formula  symmetry  system  theory  adsorption energy of atomic sulfur at the GGA-RPBE level [eV]
tetragonal MnGaSi  I4mm, #107  (100) facet  ML-RPBE  -1.42